Learned estimates of DFT results for known or invented materials (not first-principles results):

Calculations on LaRh2 on β-Ga2O3(-201) with ML-r²SCAN yield an energy per unit interface area of -1.7 J/m².

With ML-r²SCAN, we obtain for the AlGaSb2(110)–GdB6 interface an energy per unit interface area of 0.9 J/m².

With ML-r²SCAN, we obtain for the Ga2AsP(001)–ZrAl3 interface an energy per unit interface area of 0.8 J/m².

With ML-r²SCAN, we obtain for ZrC on Ge(110) an energy per unit interface area of 0.5 J/m².

With ML-r²SCAN, we obtain for the GaN(000-1)–Fe5Si3 interface an energy per unit interface area of 2.4 J/m².

Calculations on the Ge(100)–ScPt interface with ML-r²SCAN yield an energy per unit interface area of 0.5 J/m².

With ML-r²SCAN, we obtain for the Si(111)–VNi2 interface an energy per unit interface area of -0.4 J/m².

With ML-r²SCAN, we obtain for the AlP(001)–Re2P interface an energy per unit interface area of 1.6 J/m².

Calculations on NbCrN on 4H-SiC(0001) with ML-r²SCAN yield an energy per unit interface area of 0.4 J/m².

Calculations on Zr3In on diamond(001) with ML-r²SCAN yield an energy per unit interface area of 2.6 J/m².

With ML-r²SCAN, we obtain for PdGa5 on β-Ga2O3(100) an energy per unit interface area of 1.1 J/m².

Calculations on Mn5Si3 on In2AsP(001) with ML-r²SCAN yield an energy per unit interface area of 2.1 J/m².